Within ML-r2SCAN meta-GGA, Mo2P3 (space group P-6m2) is found to have a states at Fermi level with spin-orbit coupling of 0.245 per eV per atom.